Properties predicted by machine learning for materials that may not exist (not simulated directly).

Cu₈GeS₆ (Pn3̄m) by ML-DFT-HSE06 -> high-frequency dielectric constant 7.5
Fr₂UO₂S₂ (C2/m) by ML-DFT-r2SCAN -> high-frequency dielectric constant 4.1
KSr₇Bi₃Te₃ (R3) by ML-DFT-r2SCAN -> ε_elec from r2SCAN 7.2
Sr3ScInSb4 (C2) by ML-DFT-r2SCAN -> ε_elec from r2SCAN 11
BaY2PdO5 (P4/mbm) by ML-DFT-r2SCAN -> high-frequency dielectric constant 5.1
CaTl₃GeCl₉ (Fm3̄m) by ML-r²SCAN and r²SCAN+rVV10 -> high-frequency dielectric constant 3.6
ordered Al₁.₅Ga₀.₅V₃FeSe₈ (P1̄) by ML-HSE06, on the structure from r²SCAN+rVV10 -> high-frequency dielectric constant 9
Li2CdGeW2Se4S5 (P1) by ML-DFT-r2SCAN -> high-frequency dielectric constant 5.8